About these data: all values are estimated by a machine-learned model of the named method and are neither calculated nor measured. Some random noise has been added.

Within the surrogate HSE06 approximation, the pair dissociation energy (energy needed to split the neutral pair into isolated neutral defects) for the first-neighbour pair formed by Cu substituting for Si and interstitial Hf in hafnon, HfSiO4 takes the value 10.2 eV.
Surrogate r2SCAN predicts the minimum segregation energy (interface minus semiconductor interior, at the most favourable site) for an extra Nb atom between lattice sites at the boundary between Si(111) and a film of ZrW2 (relaxed from COD 1540828) (remark: an idealized interface) to be -2.8 eV.
[surrogate HSE06] The association energy (energy released on pairing, with all species neutral) for the nearest-neighbour configuration of the Te-on-O substitution and the Mo_i defect in rutile SnO2 is about 0.48 eV.
Here the binding energy (neutral pair relative to its separate neutral parts, positive if bound) for the first-neighbour pair formed by Y occupying one Te site and the Hf_Te substitutional defect in monolayer MoTe2 is given by surrogate HSE06 as 0.5 eV.
For an extra Co atom between lattice sites placed at the ZrSi-on-Ge(110) interface (remark: an idealized interface), the best-site segregation energy expected from surrogate r2SCAN is -2.7 eV.
